Estimated by a model fitted to DFT

| Formula | Functional | Remark | Result |
|---|---|---|---|
| Zr₅Ge₃(10-10) (P6₃/mcm)/MoSi₂(001) (I4/mmm) junction | surrogate r²SCAN+rVV10 | - | work per unit area to separate the interface into two free surfaces 3.91 J/m² |
| Cr₂O₃(0001) (R-3c)/TeO₃(0001) (R-3c) junction | surrogate r²SCAN+rVV10 | - | work per unit area to separate the interface into two free surfaces 1.49 J/m² |
| SrTiO₃(100) (Pm-3m)/B₆O(0001) (R-3m) junction | surrogate r²SCAN+rVV10 | - | work per unit area to separate the interface into two free surfaces 2.22 J/m² |
| rock salt-structured CaO(001)–Ce(111) interface | surrogate r²SCAN+rVV10 | this method failed a lab check: a work of adhesion's change between two substrates | reversible work per unit area to separate the interface into two free surfaces 1.01 J/m² |
| Cu₂ZnSnS₄(001) (I-4)/InGaP₂(001) (P-4m2) [zincblende (100)] junction | surrogate r²SCAN+rVV10 | - | work per unit area to separate the interface into two free surfaces 1.91 J/m² |
| Ag(110) (Fm-3m)/LaAsTe(001) (Pnma) junction | surrogate r²SCAN+rVV10 | this method failed a lab check: work of separation | work per unit area to separate the interface into two free surfaces 1.24 J/m² |
| HfIr₃(111) (Pm-3m)/MoO₂(100) (P2₁/c) junction | surrogate r²SCAN+rVV10 | - | work per unit area to separate the interface into two free surfaces 2.77 J/m² |
| TiAl(001) (P4/mmm)/NiMnSb(100) (F-43m) junction | surrogate r²SCAN+rVV10 | - | work per unit area to separate the interface into two free surfaces 4.14 J/m² |
| TiSi(001) (Pnma)/CoSi(100) (P2₁3) junction | surrogate r²SCAN+rVV10 | - | work per unit area to separate the interface into two free surfaces 2.88 J/m² |
| Fm-3m TiN(100) on Pmn21 AgCd2GaS4(100) | surrogate r²SCAN+rVV10 | this method failed a lab check: work of separation | work per unit area to separate the interface into two free surfaces 0.88 J/m² |
| Fm-3m ScSe(100) on Fm-3m Tl2PtCl6(110) | surrogate r²SCAN+rVV10 | this method failed a lab check: work of separation | work per unit area to separate the interface into two free surfaces 1.13 J/m² |
| Ni₂Si(001) (Pnma)/Ag(110) (Fm-3m) junction | surrogate r²SCAN+rVV10 | - | work per unit area to separate the interface into two free surfaces 2.58 J/m² |
| Pd₃Sn(111) (Pm-3m)/In(101) (I4/mmm) junction | surrogate r²SCAN+rVV10 | - | work per unit area to separate the interface into two free surfaces 2.19 J/m² |
| YIr₂(110) (Fd-3m)/ScB₁₂(110) (Fm-3m) junction | surrogate r²SCAN+rVV10 | - | work per unit area to separate the interface into two free surfaces 4.98 J/m² |
| Fe(100) (Im-3m)/PtAs₂(100) (Pa-3) junction | surrogate r²SCAN+rVV10 | this method failed a lab check: work of separation | work per unit area to separate the interface into two free surfaces 2.58 J/m² |
| YPt₃(111) (Pm-3m)/Ag(111) (Fm-3m) junction | surrogate r²SCAN+rVV10 | - | work per unit area to separate the interface into two free surfaces 2.74 J/m² |
| Sn(110) (I4₁/amd)/LaZn(110) (Pm-3m) junction | surrogate r²SCAN+rVV10 | - | work per unit area to separate the interface into two free surfaces 2.11 J/m² |
| Ir₃Si(110) (I4/mcm)/SrCaGe(001) (Pnma) junction | surrogate r²SCAN+rVV10 | this method failed a lab check: work of separation | work per unit area to separate the interface into two free surfaces 3.1 J/m² |
| P63/mmc Be(10-11) on P6/mmm YbSi2(11-20) | surrogate r²SCAN+rVV10 | - | work per unit area to separate the interface into two free surfaces 1.94 J/m² |
| SiC₂N₄(111) (Pn-3m)/CaCd₂Sb₂(0001) (P-3m1) junction | surrogate r²SCAN+rVV10 | - | work per unit area to separate the interface into two free surfaces 0.79 J/m² |
| P63/mmc AuSn(10-11) on P-3m1 BaMg2Sb2(0001) | surrogate r²SCAN+rVV10 | this method failed a lab check: work of separation | work per unit area to separate the interface into two free surfaces 1.17 J/m² |
| I4/mmm TiH2(112) on Im-3 CoSb3(110) | surrogate r²SCAN+rVV10 | this method failed a lab check: work of separation | work per unit area to separate the interface into two free surfaces 1.98 J/m² |
| Nb₃Pt(110) (Pm-3n)/CaCN₂(01-12) (R-3m) junction | surrogate r²SCAN+rVV10 | this method failed a lab check: work of separation | work per unit area to separate the interface into two free surfaces 1.65 J/m² |
| NbIr₃(100) (Pm-3m)/SrNbO₃(010) (Pnma) junction | surrogate r²SCAN+rVV10 | - | work per unit area to separate the interface into two free surfaces 3.96 J/m² |